Calculated results with some random noise added

Formula & Space group & Case & Method & Remark & Result \\
\hline
monoclinic HfO2 & - & nearest-neighbor In_Hf–La_Hf pair & approximate HSE06 & the host may rearrange around In_Hf–La_Hf(+2); the host may rearrange around In_Hf(+1); the host may rearrange around La_Hf(+1) & binding energy (positive if they attract) (In_Hf(+1) + La_Hf(+1) → In_Hf–La_Hf(+2)) 1.17 eV \\
wurtzite AlN & P63mc & Be on Al's site next to interstitial H & approximate HSE06 & - & binding energy (positive if they attract) (Fermi level at the valence band's top) 0.67 eV \\
monoclinic ZrO2 & P2_1/c & nearest-neighbor Cl_O–La_Zr pair & approximate HSE06 & - & binding energy (positive if they attract) (between neutral defects) 5.06 eV \\
4H-SiC & P63mc & B on C's site next to a vacancy of C & approximate HSE06 & - & binding energy (positive if they attract) (B_C(-1) + v_C(+2) → B_C–v_C(+1)) 0.68 eV \\